Machine-learning estimates, not calculations

tetragonal Ga2AsP (100) [zincblende (110)] with a face-centered cubic Ag (100) overlayer
functional: ML-predicted r2SCAN+rVV10
remark: this method failed a lab check: work of separation
work of interfacial separation: 1.26 J/m^2

interface between Zr (0001) and Sb2O3 (100)
functional: ML-predicted r2SCAN+rVV10
remark: this method failed a lab check: a work of adhesion's change between two substrates
work of separation (WoS): 1.36 J/m^2

hexagonal Tm (0001) with a bcc Mo (110) overlayer
functional: ML-predicted r2SCAN+rVV10
work of interfacial separation: 3.63 J/m^2

tetragonal GeO2 (110) with an orthorhombic Zr3AlN (021) overlayer
functional: ML-predicted r2SCAN+rVV10
remark: this method failed a lab check: work of separation
work of interfacial separation: 3.28 J/m^2

interface between Ca (001) and S-terminated Ti2SC (0001)
functional: ML-predicted r2SCAN+rVV10
remark: this method has passed no lab check, and failed one on pairs that react
work of separation (WoS): 2.67 J/m^2

interface between W (110) and Mo-terminated SrMoO3 (001)
functional: ML-predicted r2SCAN+rVV10
remark: this method has passed no lab check, and failed one on pairs that react
work of separation (WoS): 3.18 J/m^2

fcc Au (100) with a tetragonal Hf3Ge2 (100) overlayer
functional: ML-predicted r2SCAN+rVV10
work of interfacial separation: 3.55 J/m^2

Hf(0001) on MgAl2O4(001) (spinel structure)
functional: ML-predicted r2SCAN+rVV10
remark: this method failed a lab check: a work of adhesion's change between two substrates
work of separation (WoS): 1.29 J/m^2